crystal	symmetry	functional	predicted band gap [eV]
Ga2 Ge4 O14 Sr3	P321	ML-G0W0 with spin-orbit coupling	5.84
CuGa6Se5	P-3m1	ML-HSE06	0.14
calcium niobium vanadium oxide Ca2NbVO6	R3	ML-HSE06	2.47
strontium copper telluride SrCuTe2	P4/nmm	ML-HSE06	0.00
magnesium indium hafnium nitride MgIn2HfN4	Pc	ML-HSEsol	2.52
nickel cobalt tin oxide NiCoSnO5	Pna21	ML-HSE06	1.49
ordered Cs0.5Rb0.5I	P4/mmm	an ML model of an optimally tuned hybrid with spin-orbit coupling	6.27
manganese iron indium oxide MnFe3In4O12	C2/c	ML-HSE06	2.65
Bi4 Nb5 Si1 Tl1	P6/mmm	ML-HSE06	0.00
LiCeICl	Cc	ML-HSEsol	1.43
manganese titanium oxide MnTiO4	P-3m1	ML-HSE06	3.27
Ag2 Be1 S2 Se2 Si1	Pc	ML-HSE06	2.88
Au2 Ge1 Se1 Te4	Amm2	ML-HSE06	0.00
Sc-Mg-Hf compound Sc14MgHf	P4/mmm	ML-HSE06	0.00
Cl12 Co7 Cs3 Cu2 Se7	P-1	ML-HSE06	1.37
Cs12SrHg11P12Se36	Cm	ML-HSEsol	2.20